Q: What does ML-r²SCAN+rVV10 give for monolayer PtS2 on Co(10-10)?
A: The unrelaxed work of separation is 2.06 J/m².

Task: estimate the ML-hybrid DFT (HSE06) result for amorphous Ge–As–Te–Se (6 at.% Ge, 11 at.% As, 76 at.% Te and 7 at.% Se) (remark: a learned potential made the glass).
Answer: estimated gap without tail states 1.27 eV